Estimates, from a fitted model

ML-estimated electrical resistivity ρ [μΩ cm]
Fe$_{2}$LaAsO, 320
P4/nmm RbAlGe, 180
Ti-Sn-Mn compound TiSnMn, 160
aluminum copper carbide (AlCu$_{2}$C), 26
HoSn₂Fe₂, 220
palladium chromium molybdenum oxide (PdCr$_{0.95}$Mo$_{0.05}$O$_{2}$), 10
VTaZrHfC$_{4}$, 110
Ag$_{5}$GeB$_{2}$, 31